Output of a DFT surrogate for real and hypothetical materials (not simulated directly).

* Ga2 Li6 Ru1 Sr3 Ta3(110) slab (Im-3m, cubic): an ML model of the study of adsorption in HSE06 (starting from r2SCAN's structures) HSE06-calculated oxygen adsorption energy ΔE_O -2.6 eV
* NbC(100)/1L GeSe: ML-r2SCAN+rVV10 with HSE06 band edges (remark: this method failed a lab check) n-type SBH 0.5 eV